Cs$_{2}$ReI$_{4}$Br$_{2}$ [C2/m]; ML-r2SCAN+rVV10; valence-band hole effective mass 1.47 m_0
CsTlOs$_{2}$O$_{8}$ [C2/m]; ML-DFT (r2SCAN); valence-band hole effective mass 14.0 m_0